Surrogate-model predictions

R-3m B(01-12) on P42/mnm RuIn3(001); ML-estimated r2SCAN+rVV10; ideal work of separation 2.81 J m⁻²
anti-ThCr2Si2-type La2BiO2(103) on a cubic Ir(100) substrate; ML-estimated r2SCAN+rVV10; ideal work of separation 2.52 J m⁻²